Estimates from a network trained on simulations for real and hypothetical materials (not first-principles results):

When iron on the yttrium site in FeYS$_{3}$ (Cmcm) (in the growth regime where the defect forms most readily) is calculated with ML-r2SCAN+rVV10 with HSE06 band edges (remark: further charges may be stable), the formation energy with Fermi level at valence band top (charge 0) is 1.43 eV.
We ran ML-r2SCAN + SOC on C$_{14}$H$_{10}$Ag$_{2}$F$_{2}$O$_{9}$ (C2/c) and found that its valence spin splitting coefficient α is 0.0000 eV Å.
We ran ML-r2SCAN+rVV10 with HSE06 band edges on P63mc CdS(11-20) on I41/a NbO2(101) and found that its conduction offset (film less substrate) is -0.52 eV.
When HoSrSn (P$\bar{6}$2m) is calculated with ML-r²SCAN, the mean interband ε2 from 800 to 2500 nm is 11.5.
We ran ML-r2SCAN + SOC on Na4Au2BiAs (Amm2) and found that its valence spin splitting coefficient α is 0.1975 eV Å.
We ran ML-r²SCAN on Ca3Al2 (P4132) and found that its interband ε2 (1.5 eV) is 24.0.
We ran ML-r²SCAN on TcRh3 (P-6m2) and found that its reflectance (650 nm) is 73.2 %.
We ran ML-r2SCAN+U on Ni4Nb2O9 (P-3c1) and found that its isochoric specific heat at 298 K is 0.509 J/(g K).
When Sr$_{8}$Sc$_{10}$Cu$_{7}$Au$_{8}$ (P6$_{3}$/m) is calculated with ML-r²SCAN, the net moment is 0.002 μB/atom.
We ran ML-HSE on carbon on the yttrium site in Y$_{2}$C$_{2}$O$_{7}$ (Fd$\bar{3}$m) (remark: further charges may be stable) and found that its transition level below conduction band (+1/0) is 3.74 eV.
When Ti$_{3}$CoC (Pm$\bar{3}$m) is calculated with ML-r²SCAN, the bulk over shear modulus is 1.73.
We ran ML-r²SCAN on Ba$_{4}$GeSb (Pnma) and found that its states at Fermi level with spin-orbit coupling is 0.236 per eV per atom.